Machine-learning estimates, not calculations

## ZrSi2(010) (Cmcm) covered by TaB2(0001) (P6/mmm)
ML-predicted r2SCAN+rVV10 results
work of separation W_sep: 5.4 J/m²